Within ML-GGA-PBEsol, IrAl2Se4 (C2/m, monoclinic) is found to have an intrinsic resistivity at 300 K of 74 μΩ cm.

Within ML-r²SCAN, MgGa2Zr (Fm-3m, cubic) is found to have an intrinsic resistivity at 300 K of 13.7 μΩ cm.

Hf3VZn2 (P-3m1, trigonal) was studied in ML-r²SCAN, where its intrinsic resistivity at 300 K equals 95 μΩ cm.

Sc2Zr3N4 (P-1) was studied in ML-r²SCAN, where its intrinsic resistivity at 300 K equals 35.0 μΩ cm.

Within ML-r²SCAN, Si3Tc2Ge2Mo3 (Pm, monoclinic) is found to have an intrinsic resistivity at 300 K of 68 μΩ cm.

Within ML-r²SCAN, Ta8Si6Sn2Ge2Rh3 (Immm, orthorhombic) is found to have an intrinsic resistivity at 300 K of 67 μΩ cm.

Sc3Fe2Sn3 (Cmcm, orthorhombic) was studied in ML-r²SCAN, where its intrinsic resistivity at 300 K equals 90 μΩ cm.

ScTi3Cu2 (P4mm, tetragonal) was studied in ML-r²SCAN, where its intrinsic resistivity at 300 K equals 43.7 μΩ cm.

Within ML-r²SCAN, Zr3TaN4 (Pm-3m, cubic) is found to have an intrinsic resistivity at 300 K of 20.5 μΩ cm.

ZrAg3 (I4/mmm, tetragonal) was studied in ML-PBEsol with spin–orbit coupling, where its intrinsic resistivity at 300 K equals 20.8 μΩ cm.

Within ML-r²SCAN, Tb2Mn3CuSb4Pt5 (I-4, tetragonal) is found to have an intrinsic resistivity at 300 K of 58 μΩ cm.

LiTmCu4 (F-43m, cubic) was studied in ML-r²SCAN, where its intrinsic resistivity at 300 K equals 17.1 μΩ cm.

LuCoGe (Pnma, orthorhombic) was studied in ML-r²SCAN, where its intrinsic resistivity at 300 K equals 74 μΩ cm.

Within ML-PBEsol with spin–orbit coupling, YAgAuZn (F-43m, cubic) is found to have an intrinsic resistivity at 300 K of 32.3 μΩ cm.

Within ML-r²SCAN, Th3Tl5 (Cmcm, orthorhombic) is found to have an intrinsic resistivity at 300 K of 76 μΩ cm.

Within ML-r²SCAN, NiTa2N3 (P63/mcm, hexagonal) is found to have an intrinsic resistivity at 300 K of 80 μΩ cm.